ML-r2SCAN meta-GGA predicts that Ge2TaO6 (C2/c) has an effective mass of a hole (m*$_{h}$) of 4 mₑ.

ML-r2SCAN+rVV10 predicts that Bi$_{2}$Sb$_{2}$Te$_{3}$Se$_{3}$ (R3m) (calculated at 300 K) has a phonon thermal conductivity of the isotopically pure crystal of 1.4 W m-1 K-1.

ML-r2SCAN+rVV10 with HSE06 band edges predicts that cubic Pd(110) on top of cubic BN(110), fit 2 (remark: this method failed a lab check) has an electron barrier height of 3.2 eV.

ML-r2SCAN+rVV10 with HSE06 band edges gives Pb on Bi's site in BaMgBiF (P4/nmm) (in the growth that favours it most) (remark: further charges may be stable) a defect formation enthalpy with the Fermi energy at midgap of 0.3 eV.

ML-r2SCAN meta-GGA predicts that a ZrY$_{4}$Sb$_{5}$(010) slab (Immm) has a work function φ of 3.9 eV.

ML-r2SCAN+rVV10 with HSE06 band edges gives the rhombohedral RbDyS$_{2}$(0001)/monoclinic V$_{2}$O$_{5}$(001) heterojunction (remark: 4f levels left out) a VBO (RbDyS$_{2}$ − V$_{2}$O$_{5}$) of 2.2 eV.

ML-r2SCAN with HSE06 band edges predicts that a F-for-O substitution in VScO$_{4}$ (Cmcm) (defect formation energy minimized over growth conditions) (remark: further charges may be stable) has a defect formation enthalpy with the Fermi energy at midgap of 0.0 eV.

ML-r2SCAN+rVV10 gives Sn in dilute solid solution in Sb (R$\bar{3}$m) a solution energy relative to the elemental solute of 0.1 eV.

ML-r2SCAN meta-GGA gives HfAl2Zn (Immm) a shear modulus of elasticity of 79 GPa.

ML-r2SCAN+D4 gives W$_{3}$Hg$_{6}$Zn$_{6}$Se$_{2}$O$_{16}$ (C2) an isotropic average of the lattice thermal conductivity tensor at room temperature without isotopic disorder (phonon Boltzmann equation, r2SCAN meta-GGA) of 1.3 W m-1 K-1.

ML-r2SCAN+U+rVV10 predicts that CuCs$_{2}$Cl$_{4}$ (P4/mmm) has an effective mass of a hole (m*$_{h}$) of 5 mₑ.

ML-r2SCAN meta-GGA predicts that CuMnAs$_{2}$ (P$\bar{3}$m1) has a predicted bandgap energy of 0.0 eV.

ML-r2SCAN+U predicts that Rh$_{2}$FeAlNd$_{2}$O$_{9}$ (Amm2) has a formation energy per atom of -2.5 eV/atom.

ML-r2SCAN+rVV10 predicts that Rb10LaSn3Te4Pb6 (C2/m) has a predicted bandgap energy of 0.5 eV.

ML-HSE06 + spin-orbit coupling predicts that an In$_{0.5}$Ga$_{0.5}$As$_{0.9375}$Sb$_{0.0625}$/Al$_{0.5}$In$_{0.5}$As heterostructure (substrate: In$_{0.5}$Al$_{0.5}$As(001)) (remark: this method failed a lab check) has a VBO (In$_{0.5}$Ga$_{0.5}$As$_{0.9375}$Sb$_{0.0625}$ − In$_{0.5}$Al$_{0.5}$As) of 0.4 eV.

ML-DFT (PBEsol) gives FeLa (Pm$\bar{3}$m) a room-temperature resistivity of 61 μΩ·cm.

ML-r2SCAN with HSE06 band edges predicts that 4H-SiC(0001) with a Mn$_{2}$Ga$_{5}$ overlayer (remark: this method failed a lab check) has an electron barrier height of 1.2 eV.

an ML model of a learned potential predicts that amorphous Te18Si8Y10Se64 has a mass density of 4.4 g/cm³.

ML-r2SCAN meta-GGA gives an AlLu$_{3}$S$_{6}$(110) slab (Pnnm) an ionization potential (IP) of 5.9 eV.

ML-r2SCAN+rVV10 gives cubic NiAl(110) grown on rhombohedral Ba$_{2}$PCl(0001) (remark: this method failed a lab check) a work per unit area to separate the interface into two free surfaces of 0.5 J m-2.

ML-r2SCAN+U gives tetragonal copper metaborate (I-42d, No. 122) a formation energy per atom of -2.1 eV/atom.

ML-r2SCAN+rVV10 predicts that monolayer WSe2 on In(101) has an unrelaxed work of adhesion of 0.4 J m-2.

ML-HSE06 hybrid DFT predicts that a Li-for-Ca substitution in CaIn$_{2}$Te$_{4}$ (Fd$\bar{3}$m) (remark: further charges may be stable) has an E(0/-) - E$_{VBM}$ of 0.1 eV.

ML-r2SCAN+rVV10 predicts that 2L-Al$_{2}$Te$_{3}$ (remark: this method failed a lab check) has an energy per unit area required to separate the layers of 0.22 J m-2.